crystal & method & remark & Young's modulus [GPa] \\
\hline
a-Te$_{0.6}$Zr$_{0.16}$Si$_{0.12}$Ta$_{0.12}$O$_{2.06}$ & ML-r2SCAN+rVV10 & a learned potential made the glass & 58 \\